Compound  Space group  Case  Theory  Remark  Ionization potential (IP) [eV]
Sr2MgZn3F12(10-11) slab  P-31m, trigonal  -  ML-r2SCAN+U  -  7.92
Tb2CdS4  Pnma  (101) surface  ML-r2SCAN+D4  4f levels left out  5.81
Sr2InPaO6(11-1) slab  P2_1/c, monoclinic  -  ML-r2SCAN+rVV10  -  5.22
ScP2O2N3  Pbam  (010) surface  ML-r²SCAN  -  6.59